Predictions of a model fitted to DFT for materials that may not exist (not simulated directly):

When FeO2 (C2/c, #15) is calculated with ML-r2SCAN+U, the gap slope with pressure is 4 meV/GPa. We ran ML-r2SCAN+rVV10 on C30H26N12S2 (P-1, #2) and found that its gap slope with pressure is -68 meV/GPa. When Na6Ag2PdF18 (Cm, #8) is calculated with ML-r2SCAN, the gap slope with pressure is -8 meV/GPa. When Rb4CuWO6 (P-1) is calculated with ML-r2SCAN, the gap slope with pressure is -2 meV/GPa. When RaSm2S4 (Pnma, #62) is calculated with ML-r2SCAN+rVV10 (remark: 4f levels left out), the gap slope with pressure is -40 meV/GPa. When Ba5Te2P6 (Pbam, #55) is calculated with ML-r2SCAN+rVV10, the gap slope with pressure is -25 meV/GPa. We ran ML-r2SCAN on CaNbBiO5 (P-1, #2) and found that its gap slope with pressure is -41 meV/GPa. We ran ML-r2SCAN on Mn2InF6 (Pnnm, #58) and found that its gap slope with pressure is -38 meV/GPa. When Na2MnSiO4 (Pc, #7) is calculated with ML-r2SCAN+U, the gap slope with pressure is 26 meV/GPa. We ran ML-r2SCAN+rVV10 on Zn2Ge2Sb3As (C2, #5) and found that its gap slope with pressure is 87 meV/GPa. We ran ML-r2SCAN+U on K6Cr2Ga7F7 (P2221, #17) and found that its gap slope with pressure is 7 meV/GPa. We ran ML-r2SCAN+U on AgVF6 (I4/mmm, #139) and found that its gap slope with pressure is -102 meV/GPa. We ran ML-r2SCAN on Ag2NiVS4 (P-42m, #111) and found that its gap slope with pressure is -16 meV/GPa. When I6H8Cl2N2Ag (P2/c, #13) is calculated with ML-r2SCAN+rVV10, the gap slope with pressure is -66 meV/GPa. When MgVSiO5 (P1) is calculated with ML-r2SCAN+U, the gap slope with pressure is -16 meV/GPa. We ran ML-r2SCAN+rVV10 on P14H10I4Fe2N8 (P21/c, #14) and found that its gap slope with pressure is -17 meV/GPa. When BiTeF (P-1, #2) is calculated with ML-r2SCAN, the gap slope with pressure is -93 meV/GPa. When BaLa2Fe2O7 (I4/mmm) is calculated with ML-r2SCAN, the gap slope with pressure is -1 meV/GPa. We ran ML-r2SCAN+rVV10 on Li2ZrTe3 (P21/m, #11) and found that its gap slope with pressure is -82 meV/GPa. When C12H10Br2HgN2O4 (P-1, #2) is calculated with ML-r2SCAN+rVV10, the gap slope with pressure is -108 meV/GPa. When Sr4Ag3Pd2F15 (P1, #1) is calculated with ML-r2SCAN, the gap slope with pressure is -22 meV/GPa. We ran ML-r2SCAN on Ba2MnS3F2 (Pnma, #62) and found that its gap slope with pressure is -3 meV/GPa. When CuBi(PO4)2 (P21/m, #11) is calculated with ML-r2SCAN+U, the gap slope with pressure is -5 meV/GPa. We ran ML-r2SCAN on MgGa2S4 (Fddd, #70) and found that its gap slope with pressure is 37 meV/GPa. When C6H4INO2Pb (C2/c, #15) is calculated with ML-r2SCAN+rVV10, the gap slope with pressure is -77 meV/GPa. When Sc2S(TeS3)2 (C2/c, #15) is calculated with ML-r2SCAN, the gap slope with pressure is -60 meV/GPa. When Ca2Mn3O8 (Pmn21) is calculated with ML-r2SCAN+U, the gap slope with pressure is 20 meV/GPa. When C20H26N4 (P-1) is calculated with ML-r2SCAN+rVV10, the gap slope with pressure is -88 meV/GPa. When Ba2Fe2TeSe3O16 (P1, #1) is calculated with ML-r2SCAN+U, the gap slope with pressure is 1 meV/GPa. When Rb2Al2Sb2O7 (P-3m1, #164) is calculated with ML-r2SCAN, the gap slope with pressure is -47 meV/GPa. We ran ML-r2SCAN+rVV10 on C2H8FN4O4P (Cc, #9) and found that its gap slope with pressure is -58 meV/GPa. When NdMg2As5N10 (P-3m1, #164) is calculated with ML-r2SCAN (remark: 4f levels left out), the gap slope with pressure is 31 meV/GPa.